Machine-learning estimates, not calculations

Compound	Functional	Remark	Work of separation W$_{sep}$ [J/m^2]
Pt(111) on Ca-ended CaSnO3(010) (orthorhombic perovskite structure)	estimated r²SCAN+rVV10	this method failed a lab check: a work of adhesion's change between two substrates	1.24
CoAl(110)/Nb$_{3}$B$_{4}$(001) junction	estimated r²SCAN+rVV10	-	4.19
WP$_{2}$(021)/NiSi(111) junction	estimated r²SCAN+rVV10	-	2.51
HoN(100)/NaHF$_{2}$(01$\bar{1}$2) junction	estimated r²SCAN+rVV10	-	0.64